Calculated results with some random noise added

Within approximate HSE06, a vacancy of Zn next to interstitial H in wurtzite ZnO (P63mc) is found to have a charge transition level (+1/0) below the conduction band minimum of 2.48 eV.
Within approximate HSE06, a nearest-neighbor pair of an yttrium atom occupying a hafnium site and titanium substituting for hafnium in polar orthorhombic HfO2 is found to have a distance of the 0/-1 level below the conduction band of 4.97 eV.
Within approximate HSE06, the nearest-neighbour configuration of the Sn-on-In substitution and an empty O lattice site in InGaZnO4 (P2/m) (an ordered alloy) is found to have a E_C − ε(+3/+1) of 0.4 eV.
Within approximate HSE06, the O-on-P substitution and Sn substituting for In side by side in ZB InP is found to have a E_C − ε(+2/0) of 0.42 eV.
Substitutional Li on the Ga sublattice paired with N in place of one O atom in beta-Ga2O3 (C2/m) was studied in approximate HSE06, where its +3/+2 thermodynamic level below the CBM equals 2.1 eV.
Within approximate HSE06, N on the B site in h-BN (P63/mmc) (remark: the host may rearrange around N_B(-1)) is found to have a 0/-1 thermodynamic level below the CBM of 0.6 eV.
Mg in place of one Hf atom paired with a H_i interstitial in Hf0.5Zr0.5O2 in hafnia's polar orthorhombic form, with Hf and Zr in alternate (001) planes was studied in approximate HSE06, where its charge transition level (-1/-3) below the conduction band minimum equals 0.73 eV.
The Si_C-F_i pair in 4H-SiC (P63mc) was studied in approximate HSE06, where its transition level below conduction band (+3/+1) equals 2.21 eV.